Learned estimates of DFT results (not simulated directly).

[ML-DFT-r2SCAN] Re3Pt/a-HfO2 (remark: a learned potential made the glass): work per unit area to separate the interface without relaxation = 2.26 J m⁻²
[ML-DFT-r2SCAN] crystalline Cr3Ga/a-ZrO2 (remark: a learned potential made the glass): work per unit area to separate the interface without relaxation = 2.36 J m⁻²